Estimates from a network trained on simulations

Q: What does ML-DFT (r2SCAN) give for the (001) surface of K6Ta3Nb3O12(BO3)4 (space group Pm)?
A: The surface energy is 0.81 J/m2.

Task: estimate the ML-DFT (r2SCAN) result for a Rb2YbMgAs2(110) slab (space group P-4m2).
Answer: surface energy 0.37 J/m2